Estimates, from a fitted model

Columns: ML-estimated energy gap [eV]; ML-estimated bulk modulus [GPa]; ML-estimated volume per atom [Å³]; ML-estimated thermal conductivity [W m⁻¹ K⁻¹]; ML-estimated enthalpy of formation from the elements [eV atom⁻¹]
GeSePd 0.63 116 18.44 3.55 -0.49
MgRuO₃ [Cmcm] 0.49 185 10.14 5.9 -1.89
Y₄Fe(BiSe₅)₂ [Pbcm] 0.65 55 25.1 0.82 -1.36
HfP₂S₇ 2.42 15.6 24.8 2.05 -0.75
Na₂Nb₄S₁₁ 1.17 44.0 20.4 1.82 -1.11
Li₂Cr₂O₇ 2.26 31.1 12.54 2.54 -1.90
AlInAs2 1.56 68 25.0 8.0 -0.44
CuY(PS3)2 2.42 34.4 21.4 2.16 -0.90
Ce₅As₂S₈.₁Br₃O₀.₉ 2.12 47.2 24.8 0.86 -1.93
Rb₀.₀₁Cs₀.₉₉Cl 8.14 18.1 35.6 0.86 -2.31
KIn₀.₉₂Tl₀.₀₈Te₂O₆ 3.93 40.7 16.26 1.35 -1.50
SiH3F [P21/c] 8.32 6.0 13.16 3.09 -0.78
SiB₂.₉₇Cr₀.₀₃ 1.85 152 10.32 33.6 -0.09
Cd₀.₉₂₅Zn₀.₀₇₅Se 1.77 54 27.6 4.10 -0.73
Be₂CCl₂O₂ 5.98 17.3 16.58 4.78 -1.86
Y₄Fe(SbS₅)₂ 1.00 62 21.8 1.12 -1.52
CsEr3O5 [P212121] 5.12 96 16.08 1.93 -3.55
CsMgPS₄ 3.69 18.5 27.7 1.09 -1.16
BeP₂MoO₇ 3.23 66 12.29 6.8 -2.42
PbAlNiS₂.₈O₀.₇ 1.49 44.7 19.47 1.30 -1.01
Ca0.98Mg0.02Lu2S4 2.95 72 22.9 2.38 -2.33
Tl₄Pb₀.₈₅Hg₀.₁₅I₆ 2.35 15.7 38.8 0.259 -0.62
Bi1.99Ca0.01Se3 0.32 40.4 28.4 1.21 -0.30
Sn(IO₃)₂ [Pbca] 3.59 35.1 15.65 2.99 -0.80